Values estimated by a neural network for real and hypothetical materials (not first-principles results)

Calculations on ZnMgSe2 (Pmc21) with ML-r²SCAN yield an energy offset of the second conduction band from the first of 1.04 eV. Calculations on SnRuCoTi (F-43m) with ML-r²SCAN yield a magnetic moment per atom of 0.000 Bohr magnetons per atom. With ML-r²SCAN, we obtain for Na3MoO3Br3 (R3) an average sound speed v_avg of 1.93 km/s. With ML-r²SCAN, we obtain for Pd8V3Al2S3O (P-62m) an imaginary part of the dielectric function at 633 nm of 19.3. Calculations on Ba2MgZnF4 (I-4m2) with ML-r2SCAN+rVV10 yield an interband imaginary permittivity ε″ at 1 eV of 4.42. Calculations on WSeCl4 (P-1) with ML-r2SCAN+U+rVV10 yield a valence band DOS mass of 6.0 m0. With ML-r²SCAN, we obtain for Sc3S4 (Fd-3m) an average sound speed v_avg of 4.11 km/s. Calculations on AlSiAsSe (P3m1) with ML-r2SCAN+rVV10 shifted to the HSE06 gap yield a long-wavelength index of refraction of 2.79. With ML-r²SCAN, we obtain for AlAg2SrS4 (I222) a reflection dip wavelength λ_dip of 595 nm. Calculations on CdSr2O3 (P-3m1) with ML-r²SCAN yield a dimensionless Fröhlich coupling strength for electrons of 1.80. With ML-r2SCAN+rVV10, we obtain for C6H5Br2NaO4S (P1) a density-of-states mass of conduction electrons of 5.6 m0. Calculations on Zn2LiSbS4 (C2) with ML-r²SCAN yield a vibrational free energy at 50 K of 37.7 meV per atom. Calculations on MoCoS2O8 (P-1) with ML-r2SCAN+U shifted to the HSE06 gap yield an estimated E_onset − E_g of 0.236 eV. With ML-r²SCAN, we obtain for TlIO4 (thallium metaperiodate) (I41/a) (absolute temperature 300 K) a heat-capacity-weighted anharmonic linewidth (% of frequency) of 7.25. Calculations on Al7IrSi4 (P-43m) with ML-r²SCAN yield a D_calc of 3.97 g/cm³. With ML-r2SCAN with HSE06 band edges, we obtain for oxygen at the phosphorus position (OP) in In4GaP5 (Imm2) (growth conditions most conducive to defect formation) (remark: further charges may be stable) a defect formation energy of the +1 charge state for E_F at the valence band edge of 0.75 eV. With ML-r²SCAN, we obtain for amorphous Co94Nb4Sr2 (remark: a learned potential made the glass) a mean coordination of 12.5. Calculations on ZnRh2Ga (P4/mnc) with ML-r²SCAN yield an elastic tensor component C66 of 98.6 GPa. With ML-r²SCAN, we obtain for VCaLaGe (F-43m) an interband imaginary permittivity ε″ at 1 eV of 24.5. Calculations on CsGe4NCl6 (Pm) with ML-r2SCAN+U+rVV10 yield an estimated minimum direct band gap of 2.57 eV. Calculations on C18H20CuCl4O6 (P-1) with ML-r2SCAN+rVV10 yield a vibrational free energy at 298 K of 178 meV per atom. With ML-r2SCAN+rVV10 shifted to the HSE06 gap, we obtain for Ge11H17N5O5 (C2) an ideal solar cell efficiency for a 0.5 μm thick absorber with direct absorption only of 0.0 %. With ML-r2SCAN+U shifted to the HSE06 gap, we obtain for HoCrO3 (holmium orthochromite) (C2/c) a long-wavelength index of refraction of 2.10. Calculations on LiInF4 (F222) (at 300 K) with ML-r²SCAN yield a lattice thermal conductivity at a crystallite size of 100 nm of 2.33 W/mK. With ML-r2SCAN+rVV10, we obtain for Sb2NiO2S4 (C2/m) a vibrational free energy at 100 K of 44.6 meV per atom. Calculations on Sn2Ag2HfSc (P3m1) with ML-r²SCAN yield an unscreened Drude plasma energy of 2.82 eV. Calculations on Sn6Co2Ga5Mg6 (P3m1) with ML-r²SCAN yield a spectral reflectance R(λ) at 650 nm of 60.2 %. Calculations on Sc6Sb3AsSe2 (C2/m) with ML-r²SCAN yield a bulk resistivity × electron mean free path of 21.9 ×10⁻¹⁶ Ω m². With ML-r2SCAN+rVV10, we obtain for YCa3Te4 (R-3m) a volume per atom of 31.0 Å³/atom. With ML-r²SCAN, we obtain for Mg2F3Co2 (Pmm2) an elastic tensor component C12 of 55 GPa. With ML-r²SCAN, we obtain for CuLaGe3 (P2/m) a spectral reflectance R(λ) at 650 nm of 57.0 %. With ML-r²SCAN, we obtain for Ag2Se3 (Fdd2) a largest effective e_31 of a substrate-clamped film of 0.326 C/m².